Task: estimate the ML-r²SCAN result for the a-SiO2/a-HfO2 heterostructure with a ternary oxide interlayer of 75 cation% Ga and 25 cation% Mo (remark: a learned potential made the glass; this method failed a lab check; the HfO2 is largely crystalline).
Answer: ΔV_th 0.092 V

Task: estimate the ML-r²SCAN result for crystalline HfZrN2 on amorphous ZrO2 (remark: a learned potential made the glass; this method failed a lab check).
Answer: effective workfunction Φ_eff 3.63 eV

Q: What does ML-r²SCAN+rVV10 with HSE06 band edges give for monolayer BiOI in contact with Os(10-10) (remark: this method failed a lab check)?
A: The φ_Bn is -0.44 eV.

Q: What does ML-r²SCAN give for Tb(RuO3)Cl [Pnma]?
A: The shear modulus G is 37.6 GPa.

Task: estimate the ML-r²SCAN with HSE06 band edges result for Th on O's site in C18H17N3OS [P-1] (remark: further charges may be stable).
Answer: acceptor ionization energy (−/0) 3.00 eV

Q: What does ML-HSE06 with spin–orbit coupling give for InAs/Al0.25Ga0.75Sb on Al0.0625Ga0.9375Sb(001) (remark: this method failed a lab check)?
A: The valence band step from Al0.25Ga0.75Sb to InAs is -0.47 eV.

Q: What does ML-r²SCAN+rVV10 give for monolayer α-In2Se3 (tetrahedral In down) in contact with Ir(110)?
A: The unrelaxed work of separation W_sep is 2.73 J m-2.

Q: What does an ML model of the study of a defect (r²SCAN, against HSE06's band edges) give for As on Se's site in ZnAlAsSe [R3m] (remark: further charges may be stable)?
A: The defect formation energy for a midgap Fermi level, minimized over the allowed atomic chemical potentials is -0.08 eV.

Task: estimate the ML-RPBE result for CrMn8 (001) [Fmmm].
Answer: E_ads(H) from RPBE -0.48 eV

Q: What does ML-r²SCAN with HSE06's shift give for a-Al15.2Nb14.5Y5.7O58.8N5.8 (remark: a learned potential made the glass; this method failed a lab check)?
A: The predicted E_Tauc is 4.01 eV.

Task: estimate the ML-r²SCAN+U result for RbMo(SO4)2 [R-3] (temp. 300 K).
Answer: lattice thermal conductivity κ_l in the absence of isotopic disorder 1.62 W/m-K

Task: estimate the ML-r²SCAN with HSE06 band edges result for ScNi on InGaP2(001) (remark: this method failed a lab check).
Answer: φ_Bn 0.52 eV

Q: What does ML-r²SCAN give for Ti4Co3Ir [R-3m]?
A: The intrinsic resistivity at 300 K is 38.1 μΩ·cm.

Task: estimate the ML-GGA-PBEsol result for Tb6Th3AlIn2 [Pm-3m].
Answer: intrinsic resistivity at 300 K 74 μΩ·cm

Q: What does ML-r²SCAN give for the v_Ga^{0} defect in Lu5Co6Ga5 [Imm2] (Ga-rich chemical potentials)?
A: The E_f is 2.04 eV.

Q: What does ML-r²SCAN+rVV10 give for Fm-3m KBr(100) on Fd-3m MgRh2O4(100) (remark: this method failed a lab check)?
A: The interface separation energy is 0.91 J m-2.